Estimates for ideal, clean interfaces

crystal  theory  remark  work of separation [J/m2]
cubic Ta<sub>3</sub>Al<sub>2</sub>C(100) on a γ-Ni(100) substrate  ML-predicted r2SCAN+rVV10  -  4.76
Fm-3m Ir2P(110) on P6/mmm HfB2(0001)  ML-predicted r2SCAN+rVV10  -  5.76
kesterite-type Cu<sub>2</sub>ZnGeTe<sub>4</sub>(001) on a tetragonal CaHCl(001) substrate  ML-predicted r2SCAN+rVV10  -  0.25
B1 ThSe(100) on a cubic LiBr(100) substrate  ML-predicted r2SCAN+rVV10  this method failed a lab check: work of separation  0.46
tetragonal TaRu(110) on a cubic BeS(100) substrate  ML-predicted r2SCAN+rVV10  this method failed a lab check: work of separation  2.15
orthorhombic CoGe<sub>2</sub>(201) on a hexagonal NbN(10-10) substrate  ML-predicted r2SCAN+rVV10  -  1.49
P63/mmc Pt2B(0001) on Cmcm LaRh(111)  ML-predicted r2SCAN+rVV10  -  3.17
monoclinic Hf<sub>2</sub>Te(100) on a hexagonal Mg(10-11) substrate  ML-predicted r2SCAN+rVV10  -  1.49
trigonal HfTe<sub>2</sub>(0001) on a L12 VRh<sub>3</sub>(110) substrate  ML-predicted r2SCAN+rVV10  -  1.63
D019 Ti<sub>3</sub>Al(0001) on a monoclinic TaSb<sub>2</sub>(001) substrate  ML-predicted r2SCAN+rVV10  -  3.68
rhombohedral Ba<sub>2</sub>NF(0001) on a tetragonal TlInSe<sub>2</sub>(100) substrate  ML-predicted r2SCAN+rVV10  -  0.52
P-421m BaSe3(100) on R-3m RbTbS2(0001)  ML-predicted r2SCAN+rVV10  -  0.43
orthorhombic Pt<sub>3</sub>Ge<sub>2</sub>(100) on a trigonal SiO<sub>2</sub>(10-11) substrate  ML-predicted r2SCAN+rVV10  this method failed a lab check: work of separation  1.73
tetragonal Zr<sub>9</sub>S<sub>2</sub>(001) on a tetragonal FePt(001) substrate  ML-predicted r2SCAN+rVV10  -  4.67
Rh(111) coating on orthorhombic perovskite-structured LaGaO<sub>3</sub>(010)  ML-predicted r2SCAN+rVV10  this method failed a lab check: a work of adhesion's change between two substrates  2.1
I4/mcm Ta2Ni(110) on P-3m1 PtSe2(0001)  ML-predicted r2SCAN+rVV10  -  2.54
Cmcm Fe3Al2Si4(010) on C2/m Nb2Se(001)  ML-predicted r2SCAN+rVV10  -  1.55
tetragonal TaP(101) on a cubic YPd<sub>3</sub>(111) substrate  ML-predicted r2SCAN+rVV10  -  2.96
cubic Sc<sub>3</sub>InN(110) on a hexagonal NiAs(10-10) substrate  ML-predicted r2SCAN+rVV10  -  2.82
tetragonal SnO(001) on a cubic LaP(100) substrate  ML-predicted r2SCAN+rVV10  -  0.53
hexagonal Ru<sub>7</sub>B<sub>3</sub>(11-20) on a monoclinic Pt<sub>5</sub>Se<sub>4</sub>(001) substrate  ML-predicted r2SCAN+rVV10  -  2.64
Pm-3m TbMg(110) on P63/mmc Ti2AlN(0001)  ML-predicted r2SCAN+rVV10  -  2.88
C2/c Ta2O5(100) on R-3m CsICl2(01-12)  ML-predicted r2SCAN+rVV10  -  0.34
Pb(001) coating on C49-structured HfSi<sub>2</sub>(111)  ML-predicted r2SCAN+rVV10  this method has passed no lab check, and failed one on pairs that react  1.14